Machine-learning estimates, not calculations

ML-predicted HSE06 predicts that a nearest-neighbor pair of a H_i interstitial and P at a C site in zinc-blende SiC has a neutral binding energy of 1.81 eV.
surrogate HSE06 predicts that the 1NN complex of S occupying one N site with one Lu atom in place of a host Al atom in wurtzite AlN has a binding energy evaluated at the conduction band's bottom of 0.21 eV.
ML-predicted HSE06 predicts that I on O's site next to interstitial O in HfZrO4 in Pc (an ordered alloy) has a binding energy (Fermi level at the conduction band's bottom) of 0.71 eV.
ML-estimated HSE06 gives the O_Te-Ti_Zn pair in zinc-blende ZnTe a reaction energy gain for O_Te(0) + Ti_Zn(-1) → O_Te–Ti_Zn(-1) of 0.43 eV.
ML-HSE06 gives an extra, interstitial Ga atom paired with a H interstitial in wurtzite GaN a binding energy of the complex formed via Ga_i(+3) + H_i(+1) → Ga_i–H_i(+4) of -0.98 eV.
surrogate HSE06 predicts that a nearest-neighbor pair of I substituting for O and a Ga_Al substitution in α-Al2O3 in R-3c has a charge-neutral pair binding energy of 1.13 eV.
ML-HSE06 gives a Be atom occupying an In site paired with Si at an In site in bixbyite In2O3 in Ia-3 a binding energy when E_F lies at the conduction band's bottom of 0.64 eV.
surrogate HSE06 gives Ga occupying one Zr site next to the Ni interstitial in monoclinic ZrO2 in P21/c an association energy for Ga_Zr(0) + Ni_i(+3) → Ga_Zr–Ni_i(+3) of 1.05 eV.
ML-estimated HSE06 gives C replacing a Hf atom next to Sn at a Hf site in HfO2 in Pca21 a binding energy of the pair in charge state +1 of 0.51 eV.
ML-HSE06 gives the nearest-neighbour configuration of a single Pd atom replacing Si and a single S atom replacing Si in silicon a binding energy (positive if they attract) (Fermi level at mid-gap) of 1.54 eV.
ML-estimated HSE06 gives Sn on the Ga sublattice with interstitial Li as its nearest neighbour in zinc-blende GaAs a defect-pair binding energy for Sn_Ga(+1) + Li_i(+1) + 2 e⁻ → Sn_Ga–Li_i(0) of -0.05 eV.
estimated HSE06 predicts that substitutional Hf on the Ge site next to Li at an interstitial site in α-quartz GeO2 in P3121 has a binding energy at E_F = the host's own trapped hole's level of 0 eV.